These calculated values have been blurred a little, so none is exact

approximate DFT-HSE06 run on 4H-silicon carbide, Mg_Si-Al_Si pair finished: charge-state transition level (-1/-2) referenced to the VBM = 1.35 eV
approximate DFT-HSE06 run on baddeleyite-type hafnium oxide, Nb_Hf-Ba_Hf pair finished: charge-state transition level (-1/-2) referenced to the VBM = 4.55 eV
approximate DFT-HSE06 run on wurtzite gallium nitride, B_Ga-As_N pair finished: complex binding energy ((As_N-B_Ga)× formed from As_N× + B_Ga×, positive = bound) = 1.01 eV
approximate DFT-HSE06 run on α-alumina, Hf_Al-C_O pair finished: charge-state transition level (+3/+2) referenced to the VBM = 2.34 eV
approximate DFT-HSE06 run on β-gallium oxide in C2/m, monoclinic, Hᵢ-Ti_Ga pair (remark: at or just beyond a band edge in HSE06) finished: charge-state transition level (+1/-1) under the CBM = -0.25 eV
approximate DFT-HSE06 run on c-indium oxide, Zr_In-Si_In pair finished: complex binding energy ((Si_In-Zr_In)•• formed from Si_In• + Zr_In•, positive = bound) = 0.27 eV
approximate DFT-HSE06 run on aluminum nitride in P6₃mc, hexagonal, Snᵢ migration, wurtzite, q=+4 (remark: r2SCAN's barrier changed by -0.40 eV from the smaller supercell to the larger, so it may not be converged in the cell's size; In r2SCAN a form with the displaced host atom further from the guest, or the host further rearranged, lies up to 0.5 eV below the lowest compact form) finished: energy barrier for migration within the (0 0 1) plane = 2.48 eV
approximate DFT-HSE06 run on monoclinic zirconia, V_O-Ti_Zr pair finished: complex binding energy (EF at midgap, positive = bound) = 0.55 eV
approximate DFT-HSE06 run on α-quartz silica, Zr_Si-Al_Si pair finished: charge-state transition level (0/-1) referenced to the VBM = 1.73 eV
approximate DFT-HSE06 run on zinc-blende GaAs in F-43m, In on Ga's site next to a vacancy of As finished: charge-state transition level (+1/-1) referenced to the VBM = 0.9 eV
approximate DFT-HSE06 run on germanium dioxide in P3₁21, trigonal, Feᵢ migration, α-quartz, q=+3, unpaired electrons: 5 finished: E_mig along [0 0 1] = 0.06 eV
approximate DFT-HSE06 run on diamond cubic silicon, Niᵢ-N_Si pair (remark: the host may rearrange around N_Si–Ni_i(0)) finished: complex binding energy ((N_Si-Niᵢ)× formed from N_Si× + Niᵢ×, positive = bound) = 0.5 eV
approximate DFT-HSE06 run on hexagonal boron nitride, Hᵢ-Be_B pair finished: charge-state transition level (0/-2) referenced to the VBM = 4.32 eV
approximate DFT-r2SCAN run on hafnium silicate in I4₁/amd, tetragonal, V_O-mediated F_O diffusion, zircon-type, q=+1 finished: E_mig for 3D diffusion = 4.21 eV
approximate DFT-HSE06 run on bromellite (beryllium oxide), V_Be-V_Be pair (remark: v_Be–v_Be(-3) may not be converged; v_Be–v_Be(-4) may not be converged; v_Be–v_Be can rearrange into a lower defect) finished: charge-state transition level (-3/-4) referenced to the VBM = 3.92 eV
approximate DFT-HSE06 run on romarchite (tin monoxide), Y_Sn-Na_Sn pair finished: complex binding energy (neutral pair from neutral constituents, positive = bound) = 0.58 eV